# Surrogate-model predictions (not first-principles results)

[ML-r²SCAN with HSE06's shift] amorphous Si0.57Al0.43O0.77N0.68 (remark: a learned potential made the glass; this method failed a lab check): predicted Tauc gap = 5.13 eV
[ML-r²SCAN+rVV10 with HSE06 band edges] F-43m ScNiSb(100)/I4/mmm Ba2ZnN2(001) heterojunction: valence offset (film less substrate) = 0.59 eV